ML-r2SCAN gives non-crystalline FeNbSi (atomic ratio Fe:Nb:Si = 78:17:5) (remark: a learned potential made the glass) a volumetric mass density of 7.78 g/cm³.